Task: estimate the ML-r2SCAN meta-GGA result for Sc and In on each other's sites in InN₂Sc (Fd-3m) (charge: 0).
Answer: E_f (close antisite pair) 0.0 eV

Task: estimate the ML-HSE06 hybrid DFT result for AsGe₂InS₆ (R3).
Answer: predicted band gap E_g 2.1 eV

Task: estimate the ML-r2SCAN+rVV10 result for 1L PtTe₂/Zn (10-10).
Answer: unrelaxed work of separation W_sep 0.5 J m⁻²

Task: estimate the ML-r2SCAN+U result for La2NiGaO6 (P21/m).
Answer: modulus of rigidity 73 GPa